Estimated by a model fitted to DFT

The Cu interstitial with C at an interstitial site as its nearest neighbour in polar orthorhombic HfO2 was studied in estimated HSE06, where its binding energy for E_F pinned at the conduction band's bottom equals 0.41 eV. Within estimated HSE06, a single Sc atom replacing Si as a nearest neighbour of O on the C sublattice in 4H-SiC is found to have a binding energy (attraction positive) for O_C(+2) + Sc_Si(-1) → O_C–Sc_Si(+1) of 2.41 eV.